Estimated by a model fitted to DFT

I4mm Pb2ZrTiO6(110) [perovskite (100)] on Fd-3m C(100) by surrogate r2SCAN+rVV10 => work of separation 2.4 J/m²
C2/m TaAs2(10-1) on Im-3m Nb(110) by surrogate r2SCAN+rVV10 => work of separation 3.04 J/m²